Estimates, from a fitted model

Columns: ML-estimated bulk modulus [GPa]; ML-estimated rigidity modulus [gigapascals]; ML-estimated fusion temperature [K]
Zr₄Bi₂O₁₁ is 140, 70, 2024
ScBSe3 is 44, 22, 1261
As4H4NClO6 is 25, 14, 558
Ba2CaCu2(BiO4)2 is 65, 41, 1438
Mn₃Cu₂ is 100, 57, 1273
CsSr₂Br₅ is 17, 8, 991
Co8S8Rh is 110, 59, 1413
CsAl₅Ru is 53, 35, 1315
RbMnFe₂I₅Cl₂ is 16, 7.4, 753
Tm₂Si₂S₇ is 53, 25, 1462
Bi₆MoO₁₂ (R-3) is 66, 31, 1168
YNdGe (I4/mmm) is 63, 40, 2030
V₀.₀₅Nb₀.₉₅N₀.₉₂₇ is 300, 170, 2594
Rb2LiGdF6 is 44, 23, 1139
Mg0.2Zn0.8P is 74, 45, 1250
SrSc₂In₂O₇ is 160, 75, 2114